Surrogate-model predictions

1. Pm-3m CoGa(110) on I-42d CuAlTe2(110): ML-estimated r²SCAN+rVV10 (remark: this method failed a lab check: work of separation) work per unit area to separate the interface into two free surfaces 1.21 J/m2